# Estimates from a network trained on simulations for known or invented materials (not simulated directly)

ML-DFT-r2SCAN predicts that Ni alloyed with Rh (T = 750 K) has a free energy of segregation to grain boundaries of -0.24 eV.
ML-DFT-r2SCAN predicts that As in Pd at 600 K has a free energy of segregation to grain boundaries of -0.66 eV.